This document contains no calculations or measurements, only machine-learned estimates of what each named method would give. Some random noise has been added.

With surrogate HSE06, the pair dissociation energy (energy needed to split the neutral pair into isolated neutral defects) for F at a site normally held by Sb with Se substituting for Sb as its nearest neighbour in zinc-blende GaSb is 0.3 eV.
Surrogate HSE06 pair binding strength (energy by which the neutral pair lies below its separate neutral constituents) for Ga at a site normally held by B next to a single Ru interstitial in BAs (F-43m): about 0.3 eV.
This section concerns NiSi2(110) (fluorite structure) covered first with 11.0 atoms of S per square nanometre and then with TiN(001) (remark: this method has passed no lab check, and failed one on pairs that react), whose relaxed adhesion energy (work per area to split the interface, minimized over which surface keeps the impurity) in surrogate r2SCAN+rVV10 is about 1.52 J/m2.
The surrogate r2SCAN+rVV10 number for the relaxed separation work of the CuZn(110)/rock salt-type TaN(001) boundary decorated with H at 0.20 monolayer coverage (remark: this method has passed no lab check, and failed one on pairs that react) is 1.88 J/m2.
With surrogate r2SCAN, the work of separation (relaxed separated slabs minus the joined interface, per unit area, with the impurity on its preferred side) for the Cu(111)/SrO-ended cubic perovskite-type SrTiO3(001) interface with 1/2 ML of C (remark: not checked against measurements) is about 0.7 J/m².
The surrogate r2SCAN result for the segregation energy (negative when the best interface site is more stable than a site inside the semiconductor) of the Nb interstitial in the interfacial region of amorphous CaO/Si(001) (remark: an idealized interface; a learned potential made the glass) is 0.6 eV.
Here the relaxed interfacial work of separation for the Li(110)/wurtzite-type AlN(11-20) boundary decorated with a sheet density of 1.2e15 F atoms per cm² (remark: this method failed its lab check) is given by surrogate r2SCAN+rVV10 as 2.3 J/m2.
Checked the surrogate HSE06 defect-defect binding energy for an interstitial C atom immediately neighbouring one Ru atom in an interstitial position in ZnO (P63mc) (remark: all defects neutral) and got 3.82 eV.
We report the surrogate r2SCAN segregation energy (minimum dopant energy over interface sites minus its energy within the semiconductor) for an extra N atom between lattice sites where amorphous Si0.6Ca0.4O1.16N0.29 meets SiGe(001) (remark: an idealized interface; a learned potential made the glass) as -0.5 eV.
The surrogate r2SCAN number for the segregation energy (best interface site versus semiconductor bulk, negative values favour pile-up) of one Mg atom in place of a host Si atom at the boundary between Si(111) and a film of HfGe (remark: an idealized interface) is -3.2 eV.
For the Ga(010)/4H-type SiC(11-20) boundary decorated with H impurities at 1.1e15 cm⁻² (remark: not checked against measurements), the work of separation (relaxed, with the impurity staying on whichever surface gives the lower energy) at the surrogate r2SCAN level of theory is 0.7 J/m2.
Surrogate r2SCAN+rVV10 predicts the work of separation (relaxed, with the impurity staying on whichever surface gives the lower energy) for B-ended aluminium diboride-type ZrB2(0001) covered first with H at a dose of 4.9e14 cm^-2 and then with Cu(111) (remark: this method has passed no lab check, and failed one on pairs that react) to be 2.9 J/m2.
